Learned estimates of DFT results for possibly hypothetical materials (not calculations):

ML-r2SCAN+rVV10 gives FeNi$_3$(110) deposited on Ag$_2$SeO$_4$(011) (remark: this method failed a lab check) a work of separation W$_{sep}$ of 2.58 J/m². ML-r2SCAN+rVV10 gives Mo(100) deposited on Hf$_3$Ge(100) (remark: this method failed a lab check) a work of separation W$_{sep}$ of 4.94 J/m². ML-r2SCAN+rVV10 gives Y$_2$C(0001) deposited on tetragonal BaTiO$_3$(110) (remark: this method failed a lab check) a work of separation W$_{sep}$ of 2.34 J/m². ML-r2SCAN+rVV10 gives Ta(100) deposited on Sr$_2$ZnN$_2$(110) (remark: this method failed a lab check) a work of separation W$_{sep}$ of 2.34 J/m².